Estimates, from a fitted model

# ML-estimated thermal conductivity [W/(m K)]; ML-estimated Debye temperature [K]; ML-estimated shear modulus G [GPa]; ML-estimated energy of formation [eV atom⁻¹]
KGaTe2 = 1.27 164 12 -0.82
Co3LiCs9Br16 = 0.52 126 6.3 -1.66
Pt2GdP2 = 15.0 257 60 -1.08
Mo2YKO8 = 3.06 321 26 -2.54
CuEuN = 4.12 308 46 -0.74
BeGeP2 = 56 554 67 -0.36
Y2BaO4 = 2.62 427 63 -3.68
YTlS2 = 1.46 228 27 -1.69